Predictions of a model fitted to DFT for known or invented materials (not calculations):

With ML-r2SCAN+rVV10, we obtain for amorphous C95Ni5 at 3.084 g/cm³ (remark: a learned potential made the glass) a Young's modulus of 644 GPa.
With ML-r2SCAN+rVV10, we obtain for amorphous Al–Hf–Si–O (20.6 at.% Al, 11.8 at.% Hf, 4.4 at.% Si and 63.2 at.% O) (remark: a learned potential made the glass) a Young's modulus of 141 GPa.
Calculations on amorphous SiSeS (atomic ratio Si:Se:S = 40:38:22) with ML-r2SCAN+rVV10 (remark: a learned potential made the glass) yield a Young's modulus of 18.5 GPa.
With ML-r²SCAN, we obtain for amorphous MoWNiSi (atomic ratio Mo:W:Ni:Si = 41:21:16:22) (remark: a learned potential made the glass; the modulus is about 15% above a fully relaxed glass's) a Young's modulus of 201 GPa.
With ML-r2SCAN+rVV10, we obtain for amorphous B46Ge29Nb17Co8 oxide (remark: a learned potential made the glass) a Young's modulus of 42.8 GPa.
Calculations on amorphous Fe58Si42 oxide with ML-r2SCAN+rVV10 (remark: a learned potential made the glass) yield a Young's modulus of 71 GPa.
Calculations on amorphous NbC (atomic ratio Nb:C = 74:26, ρ = 1.868 g/cm³) with ML-r2SCAN+rVV10 (remark: a learned potential made the glass) yield a Young's modulus of 146 GPa.
Calculations on amorphous Ti–Al–W–O (12.7 at.% Ti, 11.7 at.% Al, 8.1 at.% W and 67.4 at.% O) with ML-r2SCAN+rVV10 (remark: a learned potential made the glass) yield a Young's modulus of 89 GPa.